formula, space group, theory, result
Cs4YScBi2Se8, No. 10, ML-r2SCAN+rVV10, predicted energy gap 1.79 eV
Si35InO36, No. 156, ML-r2SCAN0, predicted energy gap 2.05 eV
(112)-oriented Sc9InAl2 surface, No. 123, ML-r2SCAN meta-GGA, surface formation energy 1.30 J/m2
W6PCl17, No. 5, ML-HSE06 hybrid DFT, high-frequency relative permittivity 4.28